# Estimates from a network trained on simulations for materials that may not exist (not calculations)

Zr2MgRu5Si2 (zirconium magnesium ruthenium silicide) (P4/mbm, #127) by ML-r²SCAN => imaginary part of the interband dielectric function at 2 eV 23
intermetallic Mo2RhTi3 (Cmmm, #65) by ML-r²SCAN => imaginary part of the interband dielectric function at 2 eV 29
intermetallic Sr2Zn2Cr (C2/c, #15) by ML-r²SCAN => imaginary part of the interband dielectric function at 2 eV 12
intermetallic HfOsIn5 (P4/mmm, #123) by ML-r²SCAN => imaginary part of the interband dielectric function at 2 eV 17
YRhIr (Imma) by ML-r²SCAN => imaginary part of the interband dielectric function at 2 eV 30
CoZnNbTi2Zr3 (P4/mmm, #123) by ML-r²SCAN => imaginary part of the interband dielectric function at 2 eV 23
La2SnSi (lanthanum tin silicide) (P2_1/m, #11) by ML-r²SCAN => imaginary part of the interband dielectric function at 2 eV 15
SrLaIr2Ga2 (P-3m1) by ML-r²SCAN => imaginary part of the interband dielectric function at 2 eV 18
intermetallic BaCu3Sn (Cm, #8) by ML-r²SCAN => imaginary part of the interband dielectric function at 2 eV 16
Y6ZnCu6Ge9 (yttrium zinc copper germanide) (C2/m, #12) by ML-r²SCAN => imaginary part of the interband dielectric function at 2 eV 20
intermetallic Tb4CoCd (F-43m, #216) by ML-r²SCAN => imaginary part of the interband dielectric function at 2 eV 21
intermetallic Mg2Cr2PtAu3 (Imm2, #44) by ML-r²SCAN => imaginary part of the interband dielectric function at 2 eV 18
intermetallic Mg4Pd2CuAu (R-3m, #166) by ML-r²SCAN => imaginary part of the interband dielectric function at 2 eV 7
Si2Ir2In (Cmcm, #63) by ML-r²SCAN => imaginary part of the interband dielectric function at 2 eV 12
Pd10AgCuScY (C2/m, #12) by ML-r²SCAN => imaginary part of the interband dielectric function at 2 eV 20
SbIr3 (Pmm2, #25) by ML-r2SCAN+rVV10 => imaginary part of the interband dielectric function at 2 eV 33